Estimated by a model fitted to DFT

BAs, interstitial Zr atom in the +4 charge state, zinc-blende by estimated r2SCAN -> hopping barrier for long-range diffusion 2.9 eV